Cu₂HfSe₃ (Cc, No. 9) (temperature: 300) was studied in ML-DFT (r2SCAN), where its mean κ_lat at 300 K with no phonon–isotope scattering (r2SCAN phonon BTE) equals 1.28 W/(m K).